Surrogate-model predictions

P4₂/mnm GeO₂(100) on top of Pnma PbCl₂(100) by estimated r2SCAN+rVV10 -> work of separation 0.51 J/m²
I4/mmm Ba₄Sb₂O(001) on top of F4̄3m ZnTe(100) by estimated r2SCAN+rVV10 -> work of separation 0.82 J/m²
P4/mbm Mo3B2(100) on Imma BaAg2(112) by estimated r2SCAN+rVV10 -> work of separation 2.08 J/m²
F4̄3m SiC(110) on top of P6₃mc InN(101̄0) by estimated r2SCAN+rVV10 -> work of separation 2.36 J/m²
Cmcm Pd3Te2(010) on Pm-3m HfRu(111) by estimated r2SCAN+rVV10 -> work of separation 3.48 J/m²
P4̄2₁m BaS₃(001) on top of R3̄m NaHF₂(011̄2) by estimated r2SCAN+rVV10 -> work of separation 0.27 J/m²
Fd-3m YPt2(111) on P42/mnm IrO2(101) by estimated r2SCAN+rVV10 -> work of separation 4.39 J/m²
P6₃/mmc Ti₂GaN(0001) on top of I4/mmm Pt₂Si(101) by estimated r2SCAN+rVV10 -> work of separation 4.41 J/m²
Cc Ga₂Se₃(010) on top of Fm3̄m Rb₂O(110) by estimated r2SCAN+rVV10 -> work of separation 1.27 J/m²
F4̄3m AlSb(110) on top of Fm3̄m BaF₂(110) by estimated r2SCAN+rVV10 -> work of separation 0.95 J/m²
Fm3̄m VN(100) on top of P4̄m2 InGaSb₂(100) [zincblende (110)] by estimated r2SCAN+rVV10 (remark: this method failed a lab check: work of separation) -> work of separation 0.66 J/m²
Pnma ZrGe(010) on top of P4/mmm PdHg(110) by estimated r2SCAN+rVV10 -> work of separation 2.17 J/m²
I4̄2d CuInS₂(110) on top of Pa3̄ SrN₂O₆(110) by estimated r2SCAN+rVV10 -> work of separation 0.34 J/m²
I4/mmm TaNi₂(110) on top of Pm3̄m LaB₆(111) by estimated r2SCAN+rVV10 -> work of separation 3.01 J/m²
Cmc2₁ MoP₂(010) on top of R3̄m MgCN₂(011̄2) by estimated r2SCAN+rVV10 (remark: this method failed a lab check: work of separation) -> work of separation 0.64 J/m²
P6̄2m Pd₂Ge(101̄0) on top of Fm3̄m Tl₂PtCl₆(100) by estimated r2SCAN+rVV10 (remark: this method failed a lab check: work of separation) -> work of separation 0.72 J/m²
P6₃/mmc Cd(0001) on top of Pnnm Bi₂O₂S(021) by estimated r2SCAN+rVV10 (remark: this method failed a lab check: work of separation) -> work of separation 0.51 J/m²
R-3m RbDyS2(10-14) on Pm-3m BaZrO3(110) by estimated r2SCAN+rVV10 -> work of separation 0.93 J/m²
Cmc21 K2Se3(100) on F-43m InAs(110) by estimated r2SCAN+rVV10 -> work of separation 0.63 J/m²
Fm-3m Ag(111) on P63/mcm Hf5Ge3(0001) by estimated r2SCAN+rVV10 -> work of separation 2.57 J/m²
I4mm BaSrTi₂O₆(110) [perovskite (100)] on top of P4̄3m Cu₃TaS₄(100) by estimated r2SCAN+rVV10 -> work of separation 1.07 J/m²
Pnnm Zr₂Se(010) on top of P6/mmm NdGa₂(0001) by estimated r2SCAN+rVV10 -> work of separation 2.45 J/m²
MgSiN₂(100)/Ce(111) interface by estimated r2SCAN+rVV10 (remark: this method failed its lab check) -> work of separation 2.26 J/m²
Fm3̄m Al(111) on top of C2/m BiSe₂(100) by estimated r2SCAN+rVV10 (remark: this method failed a lab check: work of separation) -> work of separation 1.14 J/m²